crystal & method & remark & φ_Bn [eV] \\
\hline
1L-WSe₂ on an IrTe₂ electrode & ML-r²SCAN+rVV10 with HSE06 band edges & this method failed a lab check & 1.24 \\
1L-PbI₂ on an Ag (100) electrode & ML-r²SCAN+rVV10 with HSE06 band edges & this method failed a lab check & -0.25 \\
monolayer Bi2Se3 on MoSi2(110) & ML-r²SCAN+rVV10 with HSE06 band edges & this method failed a lab check & -0.78 \\
1L-ZrSe₂ on a Cu (100) electrode & ML-r²SCAN+rVV10 with HSE06 band edges & this method failed a lab check & 0.25 \\
monolayer MoSSe (Se side down) on Ir(110) & ML-r²SCAN+rVV10 with HSE06 band edges & this method failed a lab check & 0.99 \\
1L-ZrSe₂ on a Cu (110) electrode & ML-r²SCAN+rVV10 with HSE06 band edges & this method failed a lab check & 0.24 \\
1L-GaTe on a Ti₃C₂Cl₂ electrode & ML-r²SCAN+rVV10 with HSE06 band edges & this method failed a lab check & 1.04 \\
1L-Bi₂Se₃ on a Ta (100) electrode & ML-r²SCAN+rVV10 with HSE06 band edges & this method failed a lab check & -0.45 \\